Learned estimates of DFT results for possibly hypothetical materials.

With ML-r²SCAN+U, we obtain for Ba2FeAsO6 (I-42d) (remark: without LO-TO splitting) a highest zone-center phonon frequency of 760 cm⁻¹. With ML-r²SCAN+U, we obtain for NaCu2Mo3O6 (P-1, triclinic) (remark: without LO-TO splitting) a highest zone-center phonon frequency of 673 cm⁻¹. With ML-DFT (r2SCAN), we obtain for Ga2SiTe5 (P42/m) (remark: without LO-TO splitting) a highest zone-center phonon frequency of 360 cm⁻¹. Calculations on Hf2Sc2TiIn (Cmcm) with ML-DFT (r2SCAN) (remark: without LO-TO splitting) yield a highest zone-center phonon frequency of 239 cm⁻¹. With ML-DFT (r2SCAN), we obtain for Ba2BiNbO6 (C2/m, monoclinic) (remark: without LO-TO splitting) a highest zone-center phonon frequency of 749 cm⁻¹. With ML-r²SCAN+rVV10, we obtain for ZrRu2O7 (P21/c) (remark: without LO-TO splitting) a highest zone-center phonon frequency of 806 cm⁻¹. Calculations on Zn2TaMoO6 (P-3c1, trigonal) with ML-r²SCAN+U+rVV10 (remark: without LO-TO splitting) yield a highest zone-center phonon frequency of 784 cm⁻¹. Calculations on CaSc2TiO6 (R3) with ML-DFT (r2SCAN) (remark: without LO-TO splitting) yield a highest zone-center phonon frequency of 682 cm⁻¹. Calculations on ZnAl2Te2Se2 (P1, triclinic) with ML-r²SCAN+rVV10 (remark: without LO-TO splitting) yield a highest zone-center phonon frequency of 360 cm⁻¹. Calculations on Ca2Dy3MgGa3S12 (P6_3, hexagonal) with ML-DFT (r2SCAN) (remark: without LO-TO splitting) yield a highest zone-center phonon frequency of 409 cm⁻¹. Calculations on Pb2TiO3 (P4mm) with ML-r²SCAN+U (remark: without LO-TO splitting) yield a highest zone-center phonon frequency of 671 cm⁻¹. With ML-r²SCAN+rVV10, we obtain for Ag4SiP8 (P2_1/m, monoclinic) (remark: without LO-TO splitting) a highest zone-center phonon frequency of 508 cm⁻¹. With ML-DFT (r2SCAN), we obtain for TlAl15Sn8O32 (P1, triclinic) (remark: without LO-TO splitting) a highest zone-center phonon frequency of 917 cm⁻¹. Calculations on CsCr5Se8 (C2/m, monoclinic) with ML-r²SCAN+rVV10 (remark: without LO-TO splitting) yield a highest zone-center phonon frequency of 294 cm⁻¹. With ML-DFT (r2SCAN), we obtain for Sr3Hf2B6O16 (P-1, triclinic) (remark: without LO-TO splitting) a highest zone-center phonon frequency of 1425 cm⁻¹. Calculations on HgBe3Te4 (P-43m, cubic) with ML-r²SCAN+rVV10 (remark: without LO-TO splitting) yield a highest zone-center phonon frequency of 480 cm⁻¹. Calculations on Ca2MnTiO6 (P2_1/c, monoclinic) with ML-r²SCAN+U (remark: without LO-TO splitting) yield a highest zone-center phonon frequency of 803 cm⁻¹. With ML-DFT (r2SCAN), we obtain for B3GaO6 (R-3, rhombohedral) (remark: without LO-TO splitting) a highest zone-center phonon frequency of 1480 cm⁻¹. Calculations on Ti3Cu4Pt2O14 (C2/m, monoclinic) with ML-r²SCAN+U (remark: without LO-TO splitting) yield a highest zone-center phonon frequency of 739 cm⁻¹. With ML-DFT (r2SCAN), we obtain for LiNdV4O12 (C2/c, monoclinic) (remark: without LO-TO splitting) a highest zone-center phonon frequency of 1025 cm⁻¹. With ML-r²SCAN+U, we obtain for Ge2WO5 (Immm, orthorhombic) (remark: without LO-TO splitting) a highest zone-center phonon frequency of 867 cm⁻¹. Calculations on Y3AsO7 (Amm2, orthorhombic) with ML-DFT (r2SCAN) (remark: without LO-TO splitting) yield a highest zone-center phonon frequency of 791 cm⁻¹. With ML-hybrid DFT (HSE06), we obtain for Sr2Al2O5 (Ima2) (remark: without LO-TO splitting) a highest zone-center phonon frequency of 842 cm⁻¹. With ML-DFT (r2SCAN), we obtain for Sr5Ti2N6 (P-1, triclinic) (remark: without LO-TO splitting) a highest zone-center phonon frequency of 776 cm⁻¹. With ML-DFT (r2SCAN), we obtain for Sr2BiScO6 (R-3, rhombohedral) (remark: without LO-TO splitting) a highest zone-center phonon frequency of 713 cm⁻¹. Calculations on FrV2SbO8 (P-3, trigonal) with ML-DFT (r2SCAN) (remark: without LO-TO splitting) yield a highest zone-center phonon frequency of 1002 cm⁻¹. Calculations on Mg2V6FeAs3O26 (R3, rhombohedral) with ML-r²SCAN+U (remark: without LO-TO splitting) yield a highest zone-center phonon frequency of 996 cm⁻¹. Calculations on LaBiN2 (P2_12_12_1, orthorhombic) with ML-DFT (r2SCAN) (remark: without LO-TO splitting) yield a highest zone-center phonon frequency of 648 cm⁻¹. With ML-DFT (r2SCAN), we obtain for Ba3YTc2O9 (P6_3/mmc, hexagonal) (remark: without LO-TO splitting) a highest zone-center phonon frequency of 800 cm⁻¹. Calculations on HgZnSnO4 (P4_122, tetragonal) with ML-DFT (r2SCAN) (remark: without LO-TO splitting) yield a highest zone-center phonon frequency of 634 cm⁻¹. Calculations on ZnTeO4 (P2/c, monoclinic) with ML-r²SCAN+U (remark: without LO-TO splitting) yield a highest zone-center phonon frequency of 786 cm⁻¹. With ML-DFT (r2SCAN), we obtain for Cu2MgGeSe3S (Cm, monoclinic) (remark: without LO-TO splitting) a highest zone-center phonon frequency of 350 cm⁻¹.